{"compound": "Co(SeO4)F", "space_group": "P-1", "method": "ML-r2SCAN+U and HSE06", "static permittivity": 9.4}